None of the values below was calculated or measured; each is a machine-learned estimate of what the named method would yield. Some random noise has been added.

The ML-HSE06 number for the interstitial trapping energy of a vacancy whose nearest neighbours include one Ga in Ge after capturing a single O interstitial (remark: all defects neutral) is 2.27 eV.
ML-r2SCAN+rVV10 relaxed work of separation for the Sn(100)/Al2O3(0001) (corundum structure) interface after the addition of F at 13.6 atoms per nm² (remark: this method failed a lab check: a work of adhesion's change between two substrates): 1.41 J/m².
In the case of a substitutional Zn atom and an interstitial Au atom side by side in Ge (remark: all defects neutral), the defect-defect binding energy from ML-HSE06 is 1.3 eV.
ML-HSE06 puts the incremental interstitial binding energy for interstitial Au attached to the Mg4V cluster in germanium (remark: all defects neutral) at 4.0 eV.
Modelling Ru(0001) bonded to C-ended tungsten carbide-type WC(0001) with 6.2 atoms of H per square nanometre in between (remark: not checked against measurements) with ML-r2SCAN, one finds that the relaxed separation energy per unit area is 3.3 J/m2.
The ML-r2SCAN+rVV10 prediction for the work of adhesion (energy per area to part the interface into relaxed surfaces, leaving the impurity where the energy is lower) of Sn(100)/polar orthorhombic hafnia-type ZrO2(210) with 1/4 ML of B between film and substrate (remark: this method failed a lab check: a work of adhesion's change between two substrates) is 1.0 J/m².
The interface segregation energy (referenced to the dopant inside the semiconductor, negative if the best interface site attracts it) for substitutional Se on the Si site at the boundary between Si(111) and a film of NbPt2 (remark: an idealized interface), according to ML-r2SCAN, is -1.3 eV.
The ML-r2SCAN number for the interfacial segregation energy (energy at the preferred interface site, taking the semiconductor interior as zero) of the HfIr3/Si(111) interface with a single Fe interstitial (remark: an idealized interface) is -2.19 eV.
The ML-HSE06 result for the pair binding energy of the 1NN complex of an extra C atom between lattice sites with the B interstitial in La2O3 (remark: all defects neutral) is about 4.40 eV.
With the ML-r2SCAN functional, the relaxed work of separation for a film of Fe(110) on Zr-ended ZrB2(0001) (aluminium diboride structure) with 13.5 C atoms per square nanometre at the interface (remark: not checked against measurements) works out to 5.1 J/m².
According to ML-r2SCAN+rVV10, the relaxed adhesion energy (work per area to split the interface, minimized over which surface keeps the impurity) for the Ta(110)-on-TiAl-ended Ti3AlN(001) (antiperovskite structure) interface carrying F at 0.56 monolayer coverage (remark: this method has passed no lab check, and failed one on pairs that react) equals 1.52 J/m².
System: a vacant site bordered by one Al in substitutional positions in Ge (Fd-3m) with interstitial Cl attached; functional: ML-HSE06; trap binding energy (last interstitial only, all species neutral, positive if trapped): 2.9 eV.
The ML-r2SCAN+rVV10 data give the relaxed separation work for Sr(111) deposited over Mn at 3/4 monolayer coverage on W-ended WC(0001) (tungsten carbide structure) (remark: this method has passed no lab check, and failed one on pairs that react) as about 2.33 J/m2.
ML-r2SCAN predicts the work of separation after relaxation for Tl(0001) bonded to α-cristobalite-type SiO2(001) with F at a coverage of 1/4 ML in between (remark: not checked against measurements) to be about 1.3 J/m².
Applied to a pair of adjacent defects in litharge-type SnO comprising a single Hf interstitial and Hf at an interstitial site (remark: all defects neutral), ML-HSE06 gives the pairwise binding energy as about -0.35 eV.
For the Nb interstitial at the interface of Hf3Rh5 on Ge(001) (remark: an idealized interface), the ML-r2SCAN segregation energy (dopant energy at the best interface site minus that inside the semiconductor) is about -2.87 eV.
Our ML-r2SCAN estimate of the work of separation after relaxation for rock salt-type BaO(001) coated with Co(0001), with Mg at 11.8 atoms per nm² at the boundary (remark: not checked against measurements) is 0.6 J/m2.
